Estimates for ideal, clean interfaces

Formula  Method  Remark  Work of separation (WoS) [J/m²]
cubic NbIr3(100)/orthorhombic CuSbS2(001) junction  ML-r2SCAN+rVV10  this method failed a lab check: work of separation  2.67
hexagonal Ti2GaN(0001)/cubic Nb3Sn(111) junction  ML-r2SCAN+rVV10  -  3.85
Pm-3m ZrRh3(100) on Fm-3m Al(100)  ML-r2SCAN+rVV10  -  6.19
cubic Mo3Al2C(110)/cubic BAs(110) junction  ML-r2SCAN+rVV10  this method failed a lab check: work of separation  2.41